Machine-learning estimates, not calculations

P4/nmm InBi(001) on P4/mmm MnGa(001); ML-estimated r2SCAN+rVV10; work of separation: 1.7 J/m²
P213 CoSi(110)/I-43m Li3NbO4(110) junction; ML-estimated r2SCAN+rVV10 (remark: this method failed a lab check: work of separation); work of separation: 1.2 J/m²
Fm-3m Pb(111)/C2/c ZnSiO3(100) junction; ML-estimated r2SCAN+rVV10 (remark: this method failed a lab check: work of separation); work of separation: 1 J/m²
P6/mmm SrPd5(11-21)/P63/mmc Mo2GaC(0001) junction; ML-estimated r2SCAN+rVV10; work of separation: 4 J/m²
Bi(0001)/BaWO4(001) interface; ML-estimated r2SCAN+rVV10 (remark: this method failed a lab check: a work of adhesion's change between two substrates); work of separation: 0.3 J/m²
P63/mmc Ru(10-11) on P4/mmm NbIr(101); ML-estimated r2SCAN+rVV10; work of separation: 5.7 J/m²
P213 RhSi(111)/F-43m GaN(111)A junction; ML-estimated r2SCAN+rVV10 (remark: this method failed a lab check: work of separation); work of separation: 4.4 J/m²
Pm-3m ZrRh3(100) on Fm-3m K2Te(110); ML-estimated r2SCAN+rVV10 (remark: this method failed a lab check: work of separation); work of separation: 1.3 J/m²
Fm-3m CdO(100)/R-3m SrNiF6(11-20) junction; ML-estimated r2SCAN+rVV10; work of separation: 0.9 J/m²
R-3 Mo3Te4(10-11) on P63/mmc Os(10-11); ML-estimated r2SCAN+rVV10; work of separation: 2.2 J/m²
P-3m1 HfTe2(0001)/Pm-3m YMg(110) junction; ML-estimated r2SCAN+rVV10; work of separation: 1.3 J/m²
P4/mmm CoPt(001)/Pnnm FeSe2(101) junction; ML-estimated r2SCAN+rVV10 (remark: this method failed a lab check: work of separation); work of separation: 2.3 J/m²